Approximate values from a learned model for possibly hypothetical materials:

[ML-DD-r2SCANH with spin-orbit coupling] SnIF (Pnma): DD-r²SCANH direct–fundamental gap difference Eg,dir − Eg = 0.06 eV
[ML-HSE06] KErO2 (R-3m), Co on Er's site (remark: further charges may be stable; 4f levels left out): charge-state transition level (+/0) under the CBM = 4.5 eV
[ML-HSEsol] In₂₃NbSb₈Te₄₈ (Pm): net magnetic moment μ = 0.01 μB per atom
[ML-r2SCAN+rVV10] silver(100) [Fm3̄m] grown on yttrium oxyfluoride (011̄2) [R3̄m], fit 2: smallest cross-interface atomic separation = 2.4 Å